Please note that all values here are machine-learned estimates of the indicated method's results, not actual calculations or measurements. Some random noise has been added.

As for the F-P pair (F_i–P_Zn) in cubic ZnSe, the binding energy of the complex for neutral defects (positive means attraction) with ML-predicted DFT-HSE06 comes out at 2.96 eV.
Property: binding energy (neutral defects, > 0 is attractive); system: P on O's site next to interstitial Cr in tetragonal SrTiO3 (I4/mcm); ML-predicted DFT-HSE06 value: 3.8 eV.
Property: E_bind for neutral pair from neutral constituents (positive means attraction); system: Ag on Al's site next to interstitial Mo in zinc-blende AlAs (F-43m); ML-predicted DFT-HSE06 value: 2.55 eV.
With exchange and correlation described by ML-predicted DFT-HSE06, the pairing energy (neutral defects, isolated defects minus complex) for As on Ge's site next to interstitial O in rutile GeO2 (P42/mnm) is 1.8 eV.
